| formula | space group | case | functional | remark | result |
|---|---|---|---|---|---|
| Y2PbMgAg6 | R3m | - | ML-r²SCAN+rVV10 | - | density of states at the Fermi level 0.397 per eV per atom |
| Hf2RhPd | Fm-3m | - | ML-r2SCAN | - | luminous transmittance of a 10 nm thick film 54.3 % |
| CeMgAl4 | P6/mmm | - | ML-r2SCAN | - | lowest plasmon energy ħω_pl 13.9 eV |
| HfZrInC | R3m | - | ML-r2SCAN | - | modulus of elasticity 218 GPa |
| CdAg2BiRuO9 | P21 | - | ML-r2SCAN | - | mdh* 4.8 m_e |
| La2Zn7Ga3SnPt7 | R3 | - | ML-r2SCAN | - | hyperbolic window width 0.000 eV |
| Li10SrSi2O10 | P21 | - | ML-r2SCAN | - | r2SCAN band gap without spin-orbit coupling 5.51 eV |
| SrCoAu | Imma | - | ML-r2SCAN | - | hyperbolic window width 0.000 eV |
| LaNi2Ga2 | P4/nmm | - | ML-r2SCAN | - | interband contribution to ε2 at 1.25 eV 24.5 |
| FeNb6Sb3O24 | R3 | - | ML-r²SCAN+U | - | spacing between the uppermost valence band and the next one of like spin 0.003 eV |
| F-terminated diamond(110)/Lu5Si3 interface | - | - | ML-r²SCAN with HSE06 band edges | this method failed a lab check | p-type SBH 4.57 eV |
| LiRhSn | P63mc | neutral V_Sn center, in the tin-rich limit | ML-r2SCAN | - | total magnetic moment change ΔM 0.00 μB |
| I4/mcm CuAl2(110) on I-42m Ag2ZnSnS4(110) | - | - | ML-r²SCAN+rVV10 | - | interface dipole potential step ΔV -0.69 eV |
| Pb3S2Cl2 | C2/m | - | ML-r²SCAN+rVV10 | - | calculated density 6.10 g/cc |
| Zr6GeTe2 | P-62m | - | ML-r2SCAN | - | ratio of bulk to shear moduli (K/G) 2.31 |
| Ir(001) deposited on WC-terminated W2C(110) | - | - | ML-r²SCAN+rVV10 | - | interlayer distance at the interface 1.48 Å |
| Te3ZnTa2O9 | P-3m1 | - | ML-r2SCAN | - | intensity of the strongest IR band 4792 km/mol |
| Ti2GaF4 | Immm | - | ML-r2SCAN | - | maximum plasma energy ħω_p 3.16 eV |
| CuMn2Te4 | Fd-3m | - | ML-r²SCAN+rVV10 | - | speed of sound (transverse waves) 1.67 km/s |
| BaPtMn2Al4 | R-3m | - | ML-r2SCAN | - | predicted electronic band gap Eg with SOC included 0.00 eV |
| Tl2MnSnCl6 | R3 | - | ML-r²SCAN+U shifted to the HSE06 gap | - | Abbe no. 16.3 |
| NaPd2Sb4O12 | Immm | neutral V_O center | ML-r2SCAN | - | vacancy-induced change in total magnetic moment -0.002 μB |
| ZnSe/Al0.125Ga0.875As0.9375P0.0625 grown on GaAs(110) | - | - | ML-HSE06 with spin–orbit coupling | - | predicted Eg(Al0.125Ga0.875As0.9375P0.0625) 1.50 eV |
| NiSO3 | Pnma | - | ML-r²SCAN+U | - | constant-volume specific heat capacity at 298 K 0.627 J g⁻¹ K⁻¹ |
| Y8CuAu3 | P4/mmm | - | ML-r2SCAN | - | density of states at the Fermi level 0.75 per eV per atom |
| La8Os5Tc3O28 | R-3m | - | ML-r²SCAN+U | - | modulus of elasticity 210 GPa |
| Si22H20Ag2F6N4O6S2 | P-1 | - | ML-r²SCAN+rVV10 | - | K 15 GPa |
| Ga7GeAs3S4 | R3m | at 300 K | ML-r²SCAN+rVV10 | - | specific-heat-weighted anharmonic phonon linewidth in percent of frequency 0.77 |
| C11H22IFO2 | P21 | - | ML-r²SCAN+rVV10 shifted to the HSE06 gap | - | birefringence at 589 nm 0.041 |
| Mg8GeSbPt | C2/m | - | ML-r2SCAN | - | lowest plasmon energy ħω_pl 13.0 eV |
| TiPdSn4 | I4/mcm | - | ML-r2SCAN | - | interband contribution to ε2 at 1.25 eV 41.9 |
| Mg2Au3Ge | Pmm2 | - | ML-r2SCAN | - | interband contribution to ε2 at 0.5 eV 61 |